Surrogate-model predictions

At the ML-estimated HSE06 level, In-site La complexed with P-site Si in InP (indium(III) phosphide) (remark: shallow levels aren't counted) shows a trap level E_t − E_v (0/−) of 0.25 eV.

At the ML-HSE06 level, Al-site Ga complexed with Al-site Mo in sapphire (aluminium oxide) (remark: shallow levels aren't counted) shows a trap level E_t − E_v (−/2−) of 7.37 eV.